Surrogate-model predictions

tetragonal ZrO2, diffusing Ru interstitials carrying total charge 0
functional: ML-predicted r2SCAN
migration barrier: 1.87 eV

periclase (MgO), P atom occupying an O site next to a Sn_Mg substitution
functional: estimated HSE06
binding energy (attraction positive) for P_O(-1) + Sn_Mg(+2) → P_O–Sn_Mg(+1): 2.13 eV

A-type La2O3, N in place of one O atom next to a Cu_i interstitial
functional: estimated HSE06
fixed-charge binding energy for N_O(+3) + Cu_i(+2) → N_O–Cu_i(+5): -0.34 eV

monoclinic HfO2 [P21/c], Te on O's site next to interstitial C
functional: estimated HSE06
binding energy associated with Te_O(0) + C_i(-2) → Te_O–C_i(-2): 0.9 eV

wurtzite ZnO [P63mc], nearest-neighbour pair of Cu substituting for Zn and one N atom in an interstitial position
functional: estimated HSE06
remark: shallow levels aren't counted
thermodynamic 0/-1 level above the valence band: 1.92 eV

ZrSiO4 [I41/amd], As(O) diffusing via V(O), q = -1, zircon-type
functional: surrogate r2SCAN
migration barrier: 3.88 eV

zinc-blende SiC, Pt on C's site next to S on Si's site
functional: estimated HSE06
remark: shallow levels aren't counted
+1/0 thermodynamic level (from VBM): 1.08 eV

zinc-blende GaAs [F-43m], C on Ga's site next to interstitial F
functional: ML-estimated HSE06
remark: shallow levels aren't counted
+2/0 thermodynamic level below the CBM: 1.31 eV

Al2O3 [R-3c], O-site S with an adjacent O vacancy, q = -2, corundum
functional: surrogate r2SCAN
migration barrier: 5.24 eV

Hf0.5Zr0.5O2 in hafnia's polar orthorhombic form, with Hf and Zr in alternate (001) planes, complex of carbon at a zirconium site and tellurium at an oxygen site
functional: surrogate HSE06
remark: shallow levels aren't counted
energy of the +2/0 transition above the valence band top: 2.19 eV

wurtzite AlN [P63mc], Te on N's site next to interstitial vanadium (V, which isn't a vacancy)
functional: ML-HSE06
pairing energy for Te_N^{0} + vanadium_i^{0} → (Te_N–vanadium_i)^{0} (positive means attraction): 1.41 eV

wurtzite GaN [P63mc], Mn atom occupying a Ga site next to Ti on the Ga site
functional: surrogate HSE06
remark: shallow levels aren't counted
energy of the +2/+1 transition below the conduction band bottom: 2.82 eV

β-Ga2O3 [C2/m], W substituting for Ga and Te at a site normally held by O on neighbouring sites
functional: estimated HSE06
energy gain upon Te_O(+4) + W_Ga(+3) → Te_O–W_Ga(+7): -2.64 eV

cassiterite (SnO2), nearest-neighbour pair of the Al_Sn substitutional defect and the Ni interstitial
functional: ML-HSE06
remark: shallow levels aren't counted
energy of the +2/+1 transition above the valence band top: 0.56 eV

ZnTe [F-43m], Mg hopping via vacancies, zinc-blende, on Zn's site, paired with a vacancy of Zn, charge -2
functional: ML-r2SCAN
energy barrier for diffusion (excluding formation): 1.28 eV

α-quartz SiO2, Ca_Si substitution paired with a vacant O site
functional: estimated HSE06
remark: shallow levels aren't counted
-1/-2 charge-state transition energy above the VBM: 5.29 eV

diamond-cubic Ge [Fd-3m], substitutional Ga on the Ge site in the first coordination shell of a single Au atom replacing Ge
functional: surrogate HSE06
fixed-charge binding energy for Au_Ge(0) + Ga_Ge(-1) + 2 h⁺ → Au_Ge–Ga_Ge(+1): 0.51 eV

diamond cubic Si [Fd-3m], lithium atom at an interstitial site beside palladium on the silicon site
functional: ML-estimated HSE06
binding energy (positive if they attract) (Pd_Si(0) + Li_i(+1) → Pd_Si–Li_i(+1)): 0.32 eV

zinc-blende SiGe [F-43m], Sb replacing a Si atom next to a Li_i interstitial, an ordered alloy
functional: ML-HSE06
charge-conserving binding energy for Sb_Si(+1) + Li_i(+1) → Sb_Si–Li_i(+2): -0.28 eV

cubic BN, complex of an As_B substitution and a Mg atom occupying a B site
functional: ML-estimated HSE06
binding energy evaluated at mid-gap: 1.55 eV

hafnon, HfSiO4, complex of substitutional La on the Hf sublattice and substitutional Mg on the Si sublattice
functional: ML-HSE06
remark: shallow levels aren't counted
ε(0/-1) referenced to the valence band edge: 0.98 eV

quartz-type GeO2, nearest-neighbour configuration of Zn at a site normally held by Ge and Cl at a site normally held by O
functional: ML-predicted HSE06
remark: shallow levels aren't counted
0/-1 level relative to the VBM: 1.87 eV

zinc-blende InP, Se at a site normally held by P adjacent to the Zr-on-In substitution
functional: ML-predicted HSE06
binding energy (positive if they attract) (Se_P(+1) + Zr_In(+1) → Se_P–Zr_In(+2)): -0.43 eV